| Crystal | Space group | Theory | Remark | Result |
|---|---|---|---|---|
| S6TiY3 | #14 | ML-HSE06 hybrid DFT | - | predicted Eg^dir 1.75 eV |
| KNa3Ho4Se8 | R-3m | ML-r²SCAN+rVV10 | 4f levels left out | predicted volume deformation potential of the minimum direct band gap 2.12 eV |
| ScMoFe4 | F-43m | ML-r2SCAN meta-GGA | - | imaginary permittivity ε″ at 633 nm 32.7 |
| BiCd3Li6Sb2 | #10 | ML-r2SCAN meta-GGA | - | longitudinal sound velocity 3.36 km s⁻¹ |